Mn2YbSb2 [P-3m1, no. 164], (0001) surface; ML-RPBE; adsorption energy of CO calculated with the RPBE functional: -0.5 eV
BaIn5Pt2 [Immm], (001) surface; ML-RPBE; adsorption energy of atomic nitrogen at the GGA-RPBE level: 1.0 eV
CoSr [R-3m, no. 166], (0001) surface; ML-DFT-r2SCAN; H adsorption energy (r2SCAN): -0.6 eV
AgSbTeS [R3m, no. 160], (11-20) surface; ML-RPBE; adsorption energy of atomic hydrogen at the GGA-RPBE level: 0.6 eV
La6ZnCu3Ni3 [Cmcm], (001) surface; ML-BEEF-vdW, on RPBE's structures; O adsorption energy (BEEF-vdW): -2.6 eV
Bi2Fe5Ga2In2V5 [P2_1/m, no. 11], (001) surface; ML-RPBE; adsorption energy of COOH calculated with the RPBE functional: 0.1 eV
Pt6VNb [P4/mmm, no. 123], (102) surface; ML-RPBE; adsorption energy of atomic hydrogen at the GGA-RPBE level: -0.4 eV
ordered Zn0.125Mg0.875 [Fm-3m, no. 225], (111) surface; ML-RPBE; adsorption energy of atomic oxygen at the GGA-RPBE level: -1.6 eV
ZnAuSc2 [P2_1/m, no. 11], (103) surface; an ML model of the study of adsorption in HSE06+D4 (starting from r2SCAN's structures); E_ads of OH (HSE06+D4): -2.4 eV
Zr15SiGe16 [Im-3m, no. 229], (211) surface; ML-RPBE; adsorption energy of atomic hydrogen at the GGA-RPBE level: -0.3 eV
Zn3Ti [Pm-3m, no. 221], (111) surface; ML-RPBE; adsorption energy of atomic hydrogen at the GGA-RPBE level: -0.2 eV
Lu2O3 [R-3c, no. 167], (10-11) surface; ML-RPBE; adsorption energy of OH calculated with the RPBE functional: 0.2 eV
NiCu2O4 [I4_1/amd, no. 141], (001) surface; an ML model of the study of adsorption in HSE06 (starting from r2SCAN's structures); HSE06 adsorption energy of OH: 1.4 eV
Sn4Cu2Pd [R-3m, no. 166], (0001) surface; ML-BEEF-vdW, on RPBE's structures; BEEF-vdW adsorption energy of COOH: 0.0 eV
Sn2LiSb3 [Cc, no. 9], (010) surface; an ML model of the study of adsorption in HSE06 (starting from r2SCAN's structures); HSE06 adsorption energy of COOH: -0.6 eV
HfTaB [Pmma, no. 51], (001) surface; ML-RPBE; adsorption energy of CH3 calculated with the RPBE functional: -0.2 eV